Surrogate-model predictions

When cubic CuS2 (100) on a tetragonal SnF4 (001) substrate is calculated with ML-predicted r²SCAN+rVV10 (remark: this method failed a lab check: work of separation), the interface separation energy is 0.36 J/m².

When cubic TmMg (110) on a cubic AlSb (110) substrate is calculated with ML-predicted r²SCAN+rVV10 (remark: this method failed a lab check: work of separation), the interface separation energy is 1.82 J/m².

We ran ML-predicted r²SCAN+rVV10 on cubic HfIr3 (111) on a hexagonal Ti2AlC (0001) substrate and found that its interface separation energy is 5.69 J/m².

When cubic LaSb (100) on a cubic BaSe (100) substrate is calculated with ML-predicted r²SCAN+rVV10 (remark: this method failed a lab check: work of separation), the interface separation energy is 1 J/m².

When cubic LaN (100) on a cubic Ca2Ta2O7 (100) substrate is calculated with ML-predicted r²SCAN+rVV10, the interface separation energy is 1.53 J/m².

When P21/m HfTe3(001) on P-6m2 WC(10-10) is calculated with ML-predicted r²SCAN+rVV10, the interface separation energy is 0.64 J/m².

When tetragonal Ba2OTe (001) on a cubic LuN (100) substrate is calculated with ML-predicted r²SCAN+rVV10, the interface separation energy is 0.42 J/m².

We ran ML-predicted r²SCAN+rVV10 on cubic Mo (110) on a hexagonal MnBi (10-10) substrate and found that its interface separation energy is 2.57 J/m².

When cubic Ni3Si (100) on a cubic KMgF3 (100) substrate is calculated with ML-predicted r²SCAN+rVV10 (remark: this method failed a lab check: work of separation), the interface separation energy is 0.78 J/m².

We ran ML-predicted r²SCAN+rVV10 on P4/mbm Mo3B2(100) on Pmmn Ag3Sn(100) and found that its interface separation energy is 2.72 J/m².

When the Ni2Si (210)/Au (001) interface is calculated with ML-predicted r²SCAN+rVV10 (remark: this method has passed no lab check, and failed one on pairs that react), the work of interfacial separation per unit area is 2.89 J/m².

We ran ML-predicted r²SCAN+rVV10 on the MgF2 (100)/CuPd (110) interface (remark: this method failed a lab check: a work of adhesion's change between two substrates) and found that its work of interfacial separation per unit area is 0.42 J/m².

We ran ML-predicted r²SCAN+rVV10 on hexagonal Ti2AlN (0001) on a cubic ZnS (100) substrate (remark: this method failed a lab check: work of separation) and found that its interface separation energy is 2.95 J/m².

We ran ML-predicted r²SCAN+rVV10 on cubic Cu (110) on a cubic Cu3TaTe4 (110) substrate (remark: this method failed a lab check: work of separation) and found that its interface separation energy is 1.09 J/m².

We ran ML-predicted r²SCAN+rVV10 on cubic Co2FeAl (111) on a tetragonal In (001) substrate and found that its interface separation energy is 2.49 J/m².

We ran ML-predicted r²SCAN+rVV10 on hexagonal Ti2InN (0001) on an orthorhombic ZnAs (001) substrate (remark: this method failed a lab check: work of separation) and found that its interface separation energy is 3.03 J/m².

We ran ML-predicted r²SCAN+rVV10 on hexagonal Hf (0001) on a monoclinic BaBiO3 (10-1) substrate (remark: this method failed a lab check: work of separation) and found that its interface separation energy is 5.06 J/m².

When cubic Ta (110) on a rhombohedral Zr3O (10-11) substrate is calculated with ML-predicted r²SCAN+rVV10, the interface separation energy is 3.47 J/m².

We ran ML-predicted r²SCAN+rVV10 on rhombohedral RbHoO2 (0001) on a tetragonal LuVO4 (100) substrate and found that its interface separation energy is 0.41 J/m².

We ran ML-predicted r²SCAN+rVV10 on tetragonal Pt2Si (100) on an orthorhombic BaNb2O6 (021) substrate (remark: this method failed a lab check: work of separation) and found that its interface separation energy is 0.74 J/m².

When cubic HoTl (110) on a tetragonal CrO2 (100) substrate is calculated with ML-predicted r²SCAN+rVV10, the interface separation energy is 3.54 J/m².

When cubic YMg (110) on a cubic YPt2 (111) substrate is calculated with ML-predicted r²SCAN+rVV10, the interface separation energy is 3.4 J/m².

We ran ML-predicted r²SCAN+rVV10 on cubic Rh2P (111) on a rhombohedral Sr2NI (0001) substrate (remark: this method failed a lab check: work of separation) and found that its interface separation energy is 0.43 J/m².

When P63/mmc MoTe2(0001) on R-3m GaGeTe(0001) is calculated with ML-predicted r²SCAN+rVV10, the interface separation energy is 0.25 J/m².

We ran ML-predicted r²SCAN+rVV10 on cubic HoTe (100) on a cubic GaN (100) substrate (remark: this method failed a lab check: work of separation) and found that its interface separation energy is 2.71 J/m².

We ran ML-predicted r²SCAN+rVV10 on hexagonal AlB2 (10-11) on a tetragonal TaNi2 (001) substrate and found that its interface separation energy is 3.76 J/m².

We ran ML-predicted r²SCAN+rVV10 on cubic Li2O (111) on a tetragonal Ba2ZnN2 (001) substrate and found that its interface separation energy is 0.73 J/m².

When P4/mcc NbTe4(100) on Fm-3m ZrO2(111) is calculated with ML-predicted r²SCAN+rVV10 (remark: this method failed a lab check: work of separation), the interface separation energy is 0.35 J/m².

When hexagonal ScB2 (0001) on an orthorhombic TlI (111) substrate is calculated with ML-predicted r²SCAN+rVV10 (remark: this method failed a lab check: work of separation), the interface separation energy is 1.29 J/m².

We ran ML-predicted r²SCAN+rVV10 on Im-3m Na(110) on Cmcm LaRh(010) and found that its interface separation energy is 0.65 J/m².

We ran ML-predicted r²SCAN+rVV10 on cubic YAg (111) on a hexagonal YCu5 (0001) substrate and found that its interface separation energy is 3.09 J/m².

When cubic Au (111) on a rhombohedral CaPdF6 (01-12) substrate is calculated with ML-predicted r²SCAN+rVV10 (remark: this method failed a lab check: work of separation), the interface separation energy is 0.64 J/m².